Estimates from a network trained on simulations for known or invented materials (not calculations).

When Ta3B4 on ZnO(000-1) is calculated with ML-r2SCAN with HSE06 band edges (remark: this method failed a lab check), the electron barrier is 0.0 eV.
We ran ML-r2SCAN with HSE06 band edges on ScAl3 on O-terminated diamond(110) (remark: this method failed a lab check) and found that its electron barrier is 3.1 eV.
We ran ML-r2SCAN with HSE06 band edges on the InAlAs2(001)/Ag3Sn interface (remark: this method failed a lab check) and found that its electron barrier is 0.7 eV.
When the Si(100)/ScGe interface is calculated with ML-r2SCAN with HSE06 band edges (remark: this method failed a lab check), the electron barrier is 0.2 eV.
When the Si(111)/Ti2AlC interface, with S segregation is calculated with ML-r2SCAN with HSE06 band edges (remark: this method failed a lab check), the electron barrier is 0.4 eV.
When W5Si3 on In2AsP(001) is calculated with ML-r2SCAN with HSE06 band edges (remark: this method failed a lab check), the electron barrier is 0.0 eV.
When the GaN(10-10)/Ti3Ga interface is calculated with ML-r2SCAN with HSE06 band edges (remark: this method failed a lab check), the electron barrier is 0.6 eV.
When NiSb on Si(001) is calculated with ML-r2SCAN with HSE06 band edges (remark: this method failed a lab check), the electron barrier is 0.6 eV.
When the Si(100)/Be5Au interface is calculated with ML-r2SCAN with HSE06 band edges (remark: this method failed a lab check), the electron barrier is 0.6 eV.
When the AlN(10-10)/Ni2P interface is calculated with ML-r2SCAN with HSE06 band edges (remark: this method failed a lab check), the electron barrier is 2.6 eV.
We ran ML-r2SCAN with HSE06 band edges on the Si(100)/Ti3Ga interface (remark: this method failed a lab check) and found that its electron barrier is 0.3 eV.
We ran ML-r2SCAN with HSE06 band edges on Ni3B on InP(001) (remark: this method failed a lab check) and found that its electron barrier is 0.4 eV.
When the β-Ga2O3(100)/ZrRu interface is calculated with ML-r2SCAN with HSE06 band edges (remark: this method failed a lab check), the electron barrier is 0.1 eV.
When the AlP(001)/RhSn2 interface is calculated with ML-r2SCAN with HSE06 band edges (remark: this method failed a lab check), the electron barrier is 0.8 eV.
We ran ML-r2SCAN with HSE06 band edges on the Si(100)/Sn4As3 interface (remark: this method failed a lab check) and found that its electron barrier is 0.4 eV.
When TiZn2 on AlN(10-10) is calculated with ML-r2SCAN with HSE06 band edges (remark: this method failed a lab check), the electron barrier is 2.5 eV.
When the AlAs(110)/PdCu3 interface is calculated with ML-r2SCAN with HSE06 band edges (remark: this method failed a lab check), the electron barrier is 0.9 eV.
When RhSi on Ge(111) is calculated with ML-r2SCAN with HSE06 band edges (remark: this method failed a lab check), the electron barrier is 0.7 eV.
When MnSi on InP(110) is calculated with ML-r2SCAN with HSE06 band edges (remark: this method failed a lab check), the electron barrier is 0.2 eV.
When the O-terminated diamond(100)/ScNi interface is calculated with ML-r2SCAN with HSE06 band edges (remark: this method failed a lab check), the electron barrier is 3.6 eV.
When the ZnS(110)/Mg2Cu interface is calculated with ML-r2SCAN with HSE06 band edges (remark: this method failed a lab check), the electron barrier is 1.1 eV.
We ran ML-r2SCAN with HSE06 band edges on the Si(110)/Ti2AlC interface, with Pd segregation (remark: this method failed a lab check) and found that its electron barrier is 0.5 eV.
We ran ML-r2SCAN with HSE06 band edges on the ZnO(0001)/Nb3Ga interface (remark: this method failed a lab check) and found that its electron barrier is -0.6 eV.
We ran ML-r2SCAN with HSE06 band edges on the ZnO(0001)/TaNi2Ga interface (remark: this method failed a lab check) and found that its electron barrier is -0.7 eV.
We ran ML-r2SCAN with HSE06 band edges on the AlGaSb2(110)/WIr3 interface (remark: this method failed a lab check) and found that its electron barrier is 0.4 eV.
We ran ML-r2SCAN with HSE06 band edges on the Ga2AsSb(001)/SrGe interface (remark: this method failed a lab check) and found that its electron barrier is -0.1 eV.
When the InGaAs2(110)/GdB6 interface is calculated with ML-r2SCAN with HSE06 band edges (remark: this method failed a lab check; 4f levels left out), the electron barrier is -0.2 eV.
We ran ML-r2SCAN with HSE06 band edges on PdSn on Si(001), with segregated Ti (remark: this method failed a lab check) and found that its electron barrier is 0.5 eV.
When the SiGe(100)/TaC interface is calculated with ML-r2SCAN with HSE06 band edges (remark: this method failed a lab check), the electron barrier is 0.7 eV.
We ran ML-r2SCAN with HSE06 band edges on the GaN(0001)/LaC2 interface (remark: this method failed a lab check) and found that its electron barrier is 0.4 eV.
When the BeTe(001)/PtSn interface is calculated with ML-r2SCAN with HSE06 band edges (remark: this method failed a lab check), the electron barrier is 1.8 eV.
When TiNi3 on GaN(0001) is calculated with ML-r2SCAN with HSE06 band edges (remark: this method failed a lab check), the electron barrier is 1.1 eV.